Predictions of a model fitted to DFT

Crystal; Space group; Functional; Magnetic moment per atom [μ_B/atom]
RbLaTiO4; P4/nmm; ML-HSE; 0.000
Si15Al; Pm-3m; ML-r²SCAN; 0.000
YZnO3; C2; ML-r2SCAN+U; 0.000
MnNi2AgFe; P4/mmm; ML-r²SCAN; 1.542